# Predictions of a model fitted to DFT for materials that may not exist (not simulated directly)

We ran ML-r2SCAN meta-GGA on CaTiNi2Bi2 in I-42d and found that its ∂E_g/∂p is 2 meV/GPa. We ran ML-r2SCAN meta-GGA on Ba3RaLa2Ga6Si4O24 in P-1 and found that its vibrational free energy at 600 K is -48 meV/atom.